According to ML-r2SCAN+rVV10, Ba7In4O (C2/m) has an elastic modulus c13 of 14 GPa.

At the ML-r2SCAN level, Mg5Ga3 (Cmmm) shows an E_coh per atom of 2.21 eV per atom.